Machine-learning estimates, not calculations

{"formula": "ZrGe(001)/La2O2Te(101) junction", "xc": "surrogate r2SCAN+rVV10", "remark": "this method failed a lab check: work of separation", "work of interfacial separation [J m-2]": 1}
{"formula": "Fm-3m ThN(100) on R-3 BaSnF6(10-10)", "xc": "surrogate r2SCAN+rVV10", "remark": "this method failed a lab check: work of separation", "work of interfacial separation [J m-2]": 2.5}
{"formula": "NbB(010)/YMg(100) junction", "xc": "surrogate r2SCAN+rVV10", "work of interfacial separation [J m-2]": 2.8}
{"formula": "Pm-3m FeNi3(100) on Pm-3m ScRh3(100)", "xc": "surrogate r2SCAN+rVV10", "work of interfacial separation [J m-2]": 4.9}
{"formula": "AlN(10-10)/KNdTe2(10-14) junction", "xc": "surrogate r2SCAN+rVV10", "work of interfacial separation [J m-2]": 1.2}
{"formula": "FeNi3(110)/SrF2(111) junction", "xc": "surrogate r2SCAN+rVV10", "remark": "this method failed a lab check: work of separation", "work of interfacial separation [J m-2]": 0.9}
{"formula": "ScAl3(110)/CsCl(110) junction", "xc": "surrogate r2SCAN+rVV10", "remark": "this method failed a lab check: work of separation", "work of interfacial separation [J m-2]": 0.9}
{"formula": "MgF2(101)/BaMoO4(101) junction", "xc": "surrogate r2SCAN+rVV10", "work of interfacial separation [J m-2]": 0.7}
{"formula": "Cu3Ge(001)/WC(10-10) junction", "xc": "surrogate r2SCAN+rVV10", "work of interfacial separation [J m-2]": 2.7}
{"formula": "MoSi2(001)/CaPtO3(001) junction", "xc": "surrogate r2SCAN+rVV10", "remark": "this method failed a lab check: work of separation", "work of interfacial separation [J m-2]": 1.9}
{"formula": "TiRu(100)/RuP2(001) junction", "xc": "surrogate r2SCAN+rVV10", "remark": "this method failed a lab check: work of separation", "work of interfacial separation [J m-2]": 4.2}
{"formula": "MnAs(10-10)/IrO2(101) junction", "xc": "surrogate r2SCAN+rVV10", "work of interfacial separation [J m-2]": 2}
{"formula": "RhTe(10-10)/NaCl(100) junction", "xc": "surrogate r2SCAN+rVV10", "remark": "this method failed a lab check: work of separation", "work of interfacial separation [J m-2]": 0.2}
{"formula": "VH2(111)/MoN(11-20) junction", "xc": "surrogate r2SCAN+rVV10", "work of interfacial separation [J m-2]": 2.9}
{"formula": "TaSi2(10-11)/IrF3(01-12) junction", "xc": "surrogate r2SCAN+rVV10", "remark": "this method failed a lab check: work of separation", "work of interfacial separation [J m-2]": 2.3}
{"formula": "PaN(100)/BAs(100) junction", "xc": "surrogate r2SCAN+rVV10", "remark": "this method failed a lab check: work of separation", "work of interfacial separation [J m-2]": 3.1}
{"formula": "Ag(001) on Co-ended CoSi(111) (FeSi structure)", "xc": "surrogate r2SCAN+rVV10", "remark": "this method has passed no lab check, and failed one on pairs that react", "work of separation (WoS) [J m-2]": 2.2}
{"formula": "Pm-3m NdHg(110) on Fm-3m Na2Se(111)", "xc": "surrogate r2SCAN+rVV10", "remark": "this method failed a lab check: work of separation", "work of interfacial separation [J m-2]": 0.5}
{"formula": "VN(100)/TiB2(10-11) junction", "xc": "surrogate r2SCAN+rVV10", "work of interfacial separation [J m-2]": 2.4}
{"formula": "RuO2(101)/Sr2Ge(100) junction", "xc": "surrogate r2SCAN+rVV10", "remark": "this method failed a lab check: work of separation", "work of interfacial separation [J m-2]": 1.9}
{"formula": "Cu(001)–Si2N2O(110) interface", "xc": "surrogate r2SCAN+rVV10", "remark": "this method failed its lab check", "work of separation (WoS) [J m-2]": 1.7}
{"formula": "CsICl2(12-32)/Ca4P2O(101) junction", "xc": "surrogate r2SCAN+rVV10", "work of interfacial separation [J m-2]": 1.2}
{"formula": "Fe3Si(110)/MoO3(100) junction", "xc": "surrogate r2SCAN+rVV10", "remark": "this method failed a lab check: work of separation", "work of interfacial separation [J m-2]": 2.3}
{"formula": "P6222 NbSi2(10-10) on Pm-3m CoAl(100)", "xc": "surrogate r2SCAN+rVV10", "work of interfacial separation [J m-2]": 5.5}